LiSmSb$_{2}$P$_{2}$O$_{12}$ (space group No. 2)
functional: ML-DFT-r2SCAN
electronic contribution to the dielectric constant: 3.17

(001) TiTaLi surface (space group No. 129)
functional: ML-DFT-r2SCAN
E$_{ads}$(H) from r2SCAN: -0.54 eV